Surrogate-model predictions for possibly hypothetical materials (not calculations)

| formula | symmetry | system | method | remark | result |
|---|---|---|---|---|---|
| C10H12Br4CoN2 | P-1, no. 2 | - | ML-r2SCAN + spin-orbit coupling | - | conduction band spin-splitting energy 0.0 meV |
| MgIn8Cu4Hg2Te6S3 | P-43m, no. 215 | - | ML-HSE06 + spin-orbit coupling | - | mh* (DOS) 1.34 m0 |
| Sr4CoAgBO9 | P21/c, no. 14 | - | ML-r2SCAN+U | - | vibrational free energy at 600 K -67 meV per atom |
| ScVCo2CuBi2 | P-62m, no. 189 | - | ML-r2SCAN | - | position of the lowest plasmon resonance 15.4 eV |
| Zr6IrBi2 | P-62m, no. 189 | - | ML-r2SCAN | - | maximum plasma frequency 4.97 eV |
| AgIn2Ge | P4/mmm, no. 123 | - | ML-r2SCAN | - | average speed of sound 1.32 km/s |
| AlFe2TiO6 | R3, no. 146 | at 300 K | ML-r2SCAN+U | - | upper cut-off frequency enclosing 50% of the integrated spectral thermal conductivity κ(ω) 87.1 cm^-1 |
| Sr2AlSnS5 | Cmc21, no. 36 | - | ML-r2SCAN | - | total density of states (TDOS) at EF 0.318 per eV per atom |
| Sn2InTeO6 | Pmmm, no. 47 | - | ML-r2SCAN | - | R at λ = 633 nm 20.7 % |
| Ti17Ir25Rh6Ge16 | I-43m, no. 217 | - | ML-r2SCAN | - | maximum local moment m_max 0.39 Bohr magnetons |
| BP (boron phosphide) | F-43m, no. 216 | S_P defect | ML-HSE06 | further charges may be stable | (+/0) CTL below the CBM 0.08 eV |
| CaBeGe4P4 | I41/amd, no. 141 | - | ML-r2SCAN+rVV10 | - | electron DOS effective mass 0.88 m0 |
| MnMgTiO5 | P-3, no. 147 | at 300 K | ML-r2SCAN | - | lattice part of the thermal conductivity along c 8.1 W/m·K |
| MgZrNi2Bi2 | I-42d, no. 122 | - | ML-HSE06 | - | predicted band gap in the presence of spin-orbit coupling 0.26 eV |
| Cs3Hg2PaS6 | C2/m, no. 12 | - | ML-r2SCAN | - | CB1–CB2 separation 0.08 eV |
| BaBi2HfO6 | C2, no. 5 | - | ML-r2SCAN | - | predicted lowest direct bandgap including spin-orbit interaction 2.78 eV |
| ScMn2GeN | I4/mcm, no. 140 | - | ML-r2SCAN | - | atomic volume 13.6 Å³ per atom |
| Mg3Zn5Pd9Rh | Pbam, no. 55 | - | ML-r2SCAN | - | imaginary part of the dielectric constant due to interband transitions at 0.5 eV 82 |
| Al0.375Ga0.625P0.4375Sb0.5625/GaAs heterojunction, pseudomorphic on Zn0.5625Cd0.4375Se(001) | - | - | ML-HSE06 + spin-orbit coupling | - | predicted Eg(Al0.375Ga0.625P0.4375Sb0.5625) 1.33 eV |
| MgSc3P4Rh3 | P-6m2, no. 187 | - | ML-r2SCAN | - | imaginary part of the dielectric constant due to interband transitions at 3 eV 13.1 |
| LaBeHfN3 | P21/m, no. 11 | - | ML-r2SCAN shifted to the HSE06 gap | - | 589 nm birefringence 0.219 |
| La2Co2Ga | C2/c, no. 15 | - | ML-r2SCAN | - | position of the lowest plasmon resonance 12.4 eV |
| Sr4RuO6 | R-3c | - | ML-r2SCAN | - | electron DOS effective mass 8.5 m0 |
| ScGaS3 | Pm-3m, no. 221 | - | ML-DD-r2SCANH with spin-orbit coupling | - | DD-r²SCANH direct–fundamental gap difference Eg,dir − Eg 0.078 eV |